{"formula": "O2 Te1", "sg": "P41212, #92", "case": "Al-on-Te substitution, in the growth regime where the defect forms most readily", "xc": "ML-r2SCAN with HSE06 band edges", "remark": "further charges may be stable", "defect formation energy at mid-gap [eV]": 1.41}
{"formula": "AgCuInGaTe4", "sg": "I-4", "case": "Sm on In's site, in the growth that favours it most", "xc": "ML-r2SCAN+rVV10 with HSE06 band edges", "remark": "further charges may be stable", "defect formation energy at mid-gap [eV]": 1.55}
{"formula": "Ge1 Se2", "sg": "Fdd2, #43", "case": "N-on-Se substitution, in the growth regime where the defect forms most readily", "xc": "ML-r2SCAN+rVV10 with HSE06 band edges", "remark": "further charges may be stable", "defect formation energy at mid-gap [eV]": 2.46}
{"formula": "Cs2 Gd1 S4 Sc1", "sg": "P-3m1, #164", "case": "interstitial H, in the growth regime where the defect forms most readily", "xc": "ML-r2SCAN+rVV10 with HSE06 band edges", "remark": "further charges may be stable", "defect formation energy at mid-gap [eV]": 1.46}
{"formula": "Ca1 Sb2 Zn2", "sg": "P-3m1, #164", "case": "Ho-on-Ca substitution, in the growth regime where the defect forms most readily", "xc": "ML-r2SCAN+rVV10 with HSE06 band edges", "remark": "further charges may be stable", "defect formation energy at mid-gap [eV]": 0.62}
{"formula": "Ge1 O1 Sr3", "sg": "Pnma, #62", "case": "La-on-Sr substitution, in the growth regime where the defect forms most readily", "xc": "ML-r2SCAN+rVV10 with HSE06 band edges", "remark": "further charges may be stable", "defect formation energy at mid-gap [eV]": 0.13}
{"formula": "Ga2 O7 Ti2", "sg": "C2/m, #12", "case": "interstitial H, in the growth regime where the defect forms most readily", "xc": "ML-r2SCAN with HSE06 band edges", "remark": "further charges may be stable", "defect formation energy at mid-gap [eV]": -0.05}
{"formula": "Zn2P2S6", "sg": "C2/m", "case": "Se on S's site, in the growth that favours it most", "xc": "ML-r2SCAN+rVV10 with HSE06 band edges", "remark": "further charges may be stable", "defect formation energy at mid-gap [eV]": 0.05}
{"formula": "chalcopyrite BeSiP2", "case": "Sn-on-Be substitution", "xc": "an ML model of the study of a defect (r2SCAN, against HSE06's band edges)", "remark": "further charges may be stable", "defect formation energy E_f (E_F at midgap, most favorable chemical potentials) [eV]": 1.30}
{"formula": "Ag1 I3 Li2", "sg": "Cmc21, #36", "case": "Te-on-I substitution", "xc": "an ML model of the study of a defect (r2SCAN+rVV10, against HSE06's band edges, with one trapped carrier's self-interaction removed)", "remark": "further charges may be stable", "defect formation energy E_f (E_F at midgap, most favorable chemical potentials) [eV]": 0.89}
{"formula": "Be1 Cd3 Te4", "sg": "I-42m, #121", "case": "Tb-on-Te substitution, in the growth regime where the defect forms most readily", "xc": "ML-r2SCAN+rVV10 with HSE06 band edges", "remark": "further charges may be stable", "defect formation energy at mid-gap [eV]": 3.25}
{"formula": "Ba1 O3 Sn1", "sg": "Pm-3m, #221", "case": "Al-on-Sn substitution, in the growth regime where the defect forms most readily", "xc": "ML-r2SCAN with HSE06 band edges", "remark": "further charges may be stable", "defect formation energy at mid-gap [eV]": 1.49}
{"formula": "Nb1 O4 Sc1", "sg": "P2/c, #13", "case": "Sc self-interstitial, in the growth regime where the defect forms most readily", "xc": "ML-r2SCAN with HSE06 band edges", "remark": "further charges may be stable", "defect formation energy at mid-gap [eV]": -0.50}
{"formula": "Ag1 K2 S4 Sb1", "sg": "Pnn2, #34", "case": "interstitial O, in the growth regime where the defect forms most readily", "xc": "ML-r2SCAN+rVV10 with HSE06 band edges", "remark": "further charges may be stable", "defect formation energy at mid-gap [eV]": 1.57}
{"formula": "Mg1 Mo2 O7", "sg": "P21/c, #14", "case": "interstitial H", "xc": "an ML model of the study of a defect (r2SCAN, against HSE06's band edges, with one trapped carrier's self-interaction removed)", "remark": "further charges may be stable", "defect formation energy E_f (E_F at midgap, most favorable chemical potentials) [eV]": 0.35}
{"formula": "Cu1 Er1 S2", "sg": "Pnma, #62", "case": "F-on-S substitution, in the growth regime where the defect forms most readily", "xc": "ML-r2SCAN with HSE06 band edges", "remark": "further charges may be stable", "defect formation energy at mid-gap [eV]": 1.55}